Rough figures, taken from calculations and perturbed at random.

As for the selenium dopant occupying silicon site 4 (surrounded by 4 Si) in atomic plane 5 of wide sample 5 of an amorphous Ti0.50(Si,Ge)0.50 contact to Si0.5Ge0.5, the shift of the electron barrier with approximate HSE06 (VASP, unrelaxed) comes out at about -0.83 eV.
The approximate HSE06 hybrid DFT prediction for the top of the highest hop in which the guest moves of V_O-mediated F_O diffusion in zircon-type HfSiO4 (I41/amd, q = +1) is 4.26 eV.
The value we adopt for the approximate HSE06 hybrid DFT binding energy (positive if they attract) (Mg_Si(0) + N_O(+1) → Mg_Si–N_O(+1)) of Mg on Si's site next to N on O's site in alpha-quartz SiO2 (P3221) (remark: Mg_Si–N_O can rearrange into a lower defect; the host may rearrange around Mg_Si(0)) is 3.4 eV.
The entry for Pbcn W2C(101) on R-3m RbErO2(0001) (remark: this method failed a lab check: a barrier's change between two metals on one substrate; 4f levels left out) records the approximate r2SCAN+rVV10 with HSE06 band edges hole barrier as 1.23 eV.
Question: For V_Ti-mediated Ga_Ti diffusion in hcp Ti (P63/mmc), what is the activation energy of diffusion in approximate r2SCAN meta-GGA? Answer: about 3.12 eV.
